Machine-learning estimates for materials that may not exist (not first-principles results)

ML-r²SCAN+rVV10 with HSE06 band edges run on Ni(001)–YOF(0001) interface finished: n-type barrier height = 2.98 eV
ML-r²SCAN+rVV10 with HSE06 band edges run on Pd(111) on Li-ended LiAlO2(101) (γ-LiAlO2 structure) finished: n-type barrier height = 3.38 eV
ML-r²SCAN+rVV10 with HSE06 band edges run on Y(0001)–KTaO3(110) interface finished: n-type barrier height = -0.42 eV
ML-r²SCAN+rVV10 with HSE06 band edges run on Ir(001)–Si2N2O(110) interface finished: n-type barrier height = 4.44 eV
ML-r²SCAN+rVV10 with HSE06 band edges run on Os(0001) on NaF(001) (rock salt structure) finished: n-type barrier height = 4.84 eV
ML-r²SCAN+rVV10 with HSE06 band edges run on Ti(0001)–CaMoO4(001) interface finished: n-type barrier height = 0.58 eV
ML-r²SCAN+rVV10 with HSE06 band edges run on La(111)–Na2O(111) interface finished: n-type barrier height = 0.79 eV
ML-r²SCAN+rVV10 with HSE06 band edges run on Ga(010)–CuAlO2(01−12) interface finished: n-type barrier height = 1.73 eV
ML-r²SCAN+rVV10 with HSE06 band edges run on Cu(001)–BeO(11−20) interface finished: n-type barrier height = 4.98 eV
ML-r²SCAN+rVV10 with HSE06 band edges run on Ba(110) on CdF2(110) (fluorite structure) finished: n-type barrier height = -0.26 eV
ML-r²SCAN+rVV10 with HSE06 band edges run on Cr(110)–NaTaO3(120) interface finished: n-type barrier height = 0.00 eV
ML-r²SCAN+rVV10 with HSE06 band edges run on Pd(111)–AlN(10−10) interface finished: n-type barrier height = 3.57 eV
ML-r²SCAN+rVV10 with HSE06 band edges run on Co(0001)–YTaO4(−111) interface finished: n-type barrier height = 1.86 eV
ML-r²SCAN+rVV10 with HSE06 band edges run on Rh(111)–polar orthorhombic hafnia-type ZrO2(100) interface finished: n-type barrier height = 1.97 eV
ML-r²SCAN+rVV10 with HSE06 band edges run on TiAl(101) on CaMoO4(001) (scheelite structure) finished: n-type barrier height = 0.48 eV
ML-r²SCAN+rVV10 with HSE06 band edges run on Os(0001)–CaWO4(001) interface finished: n-type barrier height = 1.57 eV
ML-r²SCAN+rVV10 with HSE06 band edges run on Ti(0001)–LiGaO2(100) interface finished: n-type barrier height = 0.74 eV
ML-r²SCAN+rVV10 with HSE06 band edges run on NiAl(110)–V2O5(001) interface finished: n-type barrier height = 0.38 eV
ML-r²SCAN+rVV10 with HSE06 band edges run on TiAl(101) on LaGaO3(120) (orthorhombic perovskite structure) finished: n-type barrier height = 1.69 eV
ML-r²SCAN+rVV10 with HSE06 band edges run on Pd(111)–polar orthorhombic hafnia-type HfO2(210) interface finished: n-type barrier height = 3.38 eV
ML-r²SCAN+rVV10 with HSE06 band edges run on In(101)–corundum-type Al2O3(01−12) interface finished: n-type barrier height = 3.66 eV
ML-r²SCAN+rVV10 with HSE06 band edges run on Ni(111)–MgO(001) interface finished: n-type barrier height = 3.54 eV
ML-r²SCAN+rVV10 with HSE06 band edges run on Ru(0001)–AlF3(10−10) interface finished: n-type barrier height = 2.79 eV
ML-r²SCAN+rVV10 with HSE06 band edges run on Pd(111)–SnO2(110) interface finished: n-type barrier height = 0.22 eV
ML-r²SCAN+rVV10 with HSE06 band edges run on Cu(001)–LiF(110) interface finished: n-type barrier height = 5.94 eV
ML-r²SCAN+rVV10 with HSE06 band edges run on Ir(001) on MgF2(100) (rutile structure) finished: n-type barrier height = 3.59 eV
ML-r²SCAN+rVV10 with HSE06 band edges run on Sn(100)–KBr(110) interface finished: n-type barrier height = 2.52 eV
ML-r²SCAN+rVV10 with HSE06 band edges run on Fe(110)–SnO2(100) interface finished: n-type barrier height = -0.39 eV
ML-r²SCAN+rVV10 with HSE06 band edges run on Co(0001)–CeO2(110) interface finished: n-type barrier height = 0.79 eV
ML-r²SCAN+rVV10 with HSE06 band edges run on Zr(0001) on MgTiO3(0001) (ilmenite structure) finished: n-type barrier height = 0.53 eV
ML-r²SCAN+rVV10 with HSE06 band edges run on Ag(001)–ZrO2-terminated BaZrO3(001) interface finished: n-type barrier height = 1.64 eV
ML-r²SCAN+rVV10 with HSE06 band edges run on Pt(111)–KTaO3(110) interface finished: n-type barrier height = 0.33 eV